Surrogate-model predictions

With surrogate hybrid DFT (HSE06), we obtain for Zn on Si's site next to interstitial Na in diamond cubic Si [Fd-3m] a complex binding energy (Zn<sub>Si</sub><sup>2-</sup> + Na<sub>i</sub><sup>+</sup> → (Zn<sub>Si</sub>–Na<sub>i</sub>)<sup>-</sup>, energy released on pairing) of 1.12 eV.
Calculations on a substitutional carbon impurity at the gallium site paired with antisite gallium on the arsenic sublattice in GaAs with estimated hybrid DFT (HSE06) (remark: shallow levels aren't counted) yield an ε(+/0) − E<sub>v</sub> of 0.23 eV.
Calculations on a substitutional cadmium impurity at the boron site paired with a vacant boron site in hexagonal BN with ML-predicted hybrid DFT (HSE06) yield a complex binding energy (neutral defects, energy released on pairing) of 3.85 eV.
With estimated hybrid DFT (HSE06), we obtain for Mg on Si's site next to a vacancy of Zr in ZrSiO4 [I41/amd] (remark: shallow levels aren't counted) an ε(2-/4-) − E<sub>v</sub> of 2.31 eV.
With ML-estimated hybrid DFT (HSE06), we obtain for interstitial tungsten diffusion in ZnSe (charge state 0) a migration barrier of 1.24 eV.
With ML-estimated hybrid DFT (HSE06), we obtain for a substitutional fluorine impurity at the oxygen site paired with an interstitial chlorine atom in ZnO a complex binding energy (Fermi level at the valence band maximum, energy released on pairing) of -0.47 eV.
With surrogate DFT (r2SCAN), we obtain for Mn migration by the interstitial mechanism in SnO [P4/nmm] (tetragonal, charge +2) a migration barrier of 0.53 eV.
Calculations on W on Si's site next to a vacancy of Si in HfSiO4 [I41/amd] with ML-estimated hybrid DFT (HSE06) yield a complex binding energy (W<sub>Si</sub><sup>0</sup> + Va<sub>Si</sub><sup>4-</sup> → (W<sub>Si</sub>–Va<sub>Si</sub>)<sup>4-</sup>, energy released on pairing) of 0.24 eV.